{"formula": "crystalline MoYC2/a-Al2O3 interface", "xc": "ML-r2SCAN meta-GGA", "remark": "a learned potential made the glass; this method failed a lab check", "WF_eff [eV]": 3.64}
{"formula": "V2Mg3O8", "sg": "#166", "case": "Ni-for-Mg substitution (Ni_Mg)", "xc": "ML-r²SCAN with HSE06 band edges", "remark": "further charges may be stable", "donor level (+/0) above Ev [eV]": 1.20}
{"formula": "RbNa3ThGa4Se9", "sg": "C2/m", "xc": "ML-HSE06 hybrid DFT", "electronic contribution to the dielectric constant": 5.25}
{"formula": "interface between palladium monogermanide and germanium(111)", "xc": "ML-r2SCAN meta-GGA", "interfacial energy per unit area (γ_int) [J/m2]": 0.81}